Machine-learning estimates, not calculations

## GdGaO3(001) [Pnma] with an YIr2(110) [Fd-3m] overlayer
estimated r2SCAN+rVV10 results
remark: this method failed a lab check: work of separation
W_sep: 2.19 J m-2

## Os(0001)/CaZrO3(001) interface
estimated r2SCAN+rVV10 results
remark: this method failed a lab check: a work of adhesion's change between two substrates
W_sep: 1.66 J m-2

## Cmcm ScGe(111) on Pm-3m MgPd(110)
estimated r2SCAN+rVV10 results
W_sep: 2.14 J m-2

## NdCd(110) [Pm-3m] with a ThP(100) [Fm-3m] overlayer
estimated r2SCAN+rVV10 results
W_sep: 1.55 J m-2

## Ce(111)/PbWO4(001) interface
estimated r2SCAN+rVV10 results
remark: this method failed a lab check: a work of adhesion's change between two substrates
W_sep: 1.43 J m-2

## ZnAs(010) [Pbca] with an Ir3Si4(100) [Pnma] overlayer
estimated r2SCAN+rVV10 results
remark: this method failed a lab check: work of separation
W_sep: 1.87 J m-2

## GaSe(0001) [P-6m2] with a Ti3Al(0001) [P6_3/mmc] overlayer
estimated r2SCAN+rVV10 results
remark: this method failed a lab check: work of separation
W_sep: 1.24 J m-2

## NaN3(11-20) [R-3m] with a KTaO3(100) [Pm-3m] overlayer
estimated r2SCAN+rVV10 results
W_sep: 0.29 J m-2

## TbMg(100) [Pm-3m] with a TaSi2(10-10) [P6_422] overlayer
estimated r2SCAN+rVV10 results
W_sep: 3.23 J m-2

## TiH2(101) [I4/mmm] with a TaIr3(100) [Pm-3m] overlayer
estimated r2SCAN+rVV10 results
W_sep: 4.12 J m-2

## Si3N4(10-10) [P6_3/m] with a Pd4Se(110) [P-42_1c] overlayer
estimated r2SCAN+rVV10 results
remark: this method failed a lab check: work of separation
W_sep: 2.86 J m-2

## NiAl(110) [Pm-3m] with a ZrTe3(10-1) [P2_1/m] overlayer
estimated r2SCAN+rVV10 results
W_sep: 1.23 J m-2